Learned estimates of DFT results for possibly hypothetical materials.

When Ni2CoSe2 (space group Ibam) is calculated with ML-r²SCAN, the ω_p is 2.32 eV.
When a vacancy on the Se sublattice in CdSe (space group F-43m) is calculated with ML-HSE06 (remark: further charges may be stable), the ε(0/+1) − E_v is 1.13 eV.